At the ML-r2SCAN level, Hf₃VAs₄ (R3̄m) shows an electron-phonon resistivity at 300 K of 57 μΩ·cm. At the ML-r2SCAN+rVV10 level, rubidium telluride (Rb₂Te) (Fm3̄m) (remark: without LO-TO splitting) shows a maximum zone-center phonon frequency (no LO-TO splitting) of 105 1/cm. According to ML-r2SCAN, CaY₂O₄ (Pnma) has a high-frequency dielectric constant ε∞ of 3.89. At the ML-PBEsol level, Gd₂NiIr (P2₁/m) shows an electron-phonon resistivity at 300 K of 29.5 μΩ·cm. At the ML-DD-RSH-CAM level, a Li_{Ca} center in Ca₆TiO₈ (Fm3̄m) (remark: further charges may be stable) shows an acceptor ionization energy (-1/0) of 2.05 eV. According to ML-r2SCAN+rVV10 with HSE06 band edges, a cubic TiW(100) [bcc (100)]/monoclinic Ag₂ZnSiO₄(010) Schottky contact (remark: this method failed a lab check) has a Schottky barrier Φn of 0.16 eV. According to ML-r2SCAN, Pt₃Na₂ (Pnma) has an estimated band-gap energy of 0.00 eV. At the ML-RPBE level, the (112̄2) facet of Hf₅Sn₃B (P6₃/mcm) shows a H adsorption energy (RPBE) of -0.97 eV.